Estimates, from a fitted model

ML-estimated volume per atom [Å³]:
Na3PF6 is 13.74
CaPSe2.99S0.01 is 24.9
Sr2CuFeO3S [P4/nmm, no. 129] is 14.80
Ge2Mn2Zr is 15.70
K3LiW2O8 is 16.92
Na2CrSSr6N6 is 19.20
CaH4N2Cl3O3 [P-1, no. 2] is 14.23
CdBiI0.01Cl0.99O2 is 18.76
MnSi0.92Ge0.08 is 12.06
ErSb4HO12 [P21/c, no. 14] is 11.82
In6CCl18 is 27.0
NaTe6AsS16O6F30 is 18.49
Fe2H13C6Se11NCl2 is 16.85
Ga0.3Sc0.7N is 11.28
GdGa3Mo is 18.21
Ir0.8Pt0.2O2 is 10.80
MgAs4O6Cl10 is 23.3
Ho2Pt3CN2O8 is 13.00
BiAuSeI4 is 36.5
LiGe4Rh is 16.33
NaTm2Cl5 is 25.2
CoP2Se6 [Fdd2, no. 43] is 24.3
Sm2Mo2C3 is 15.30
Mn2CdH9Cl2O4 is 11.69
MnH8C2I2N4O2 is 14.07
Li3AlAs2 is 17.77
ErCd is 24.9
Sr0.3Ba0.7GaBO3F2 is 12.28
Rb0.94Tl0.06NdS2 is 29.1
Ca2CrN2.94As0.06 is 13.80
SrLi3MnC3 is 13.43
NdRhSe3 is 21.2